Surrogate-model predictions

| compound | method | remark | W_sep [J/m²] |
|---|---|---|---|
| P-3m1 HfTe2(0001) on Fm-3m Pd(111) | ML-estimated r2SCAN+rVV10 | - | 1.4 |
| RuO2(110) [P42/mnm] on a NbPd3(001) [I4/mmm] substrate | ML-estimated r2SCAN+rVV10 | - | 3.9 |
| Y-terminated YB2(11−21) (aluminium diboride type)–Ce(001) interface | ML-estimated r2SCAN+rVV10 | this method has passed no lab check, and failed one on pairs that react | 1.9 |
| Ta(110) [Im-3m] on a WB(001) [I41/amd] substrate | ML-estimated r2SCAN+rVV10 | - | 5.6 |
| Hf5Te4(110) [I4/m] on a CuGaS2(110) [I-42d] substrate | ML-estimated r2SCAN+rVV10 | this method failed a lab check: work of separation | 0.8 |
| Fm-3m TiN(100) on P63/mmc Ti(10-11) | ML-estimated r2SCAN+rVV10 | - | 3.5 |
| Zr2Si(211) [I4/mcm] on a Zn(10-10) [P63/mmc] substrate | ML-estimated r2SCAN+rVV10 | - | 2.6 |
| GdScO3(100) [Pnma] on a GaP(110) [F-43m] substrate | ML-estimated r2SCAN+rVV10 | - | 1.4 |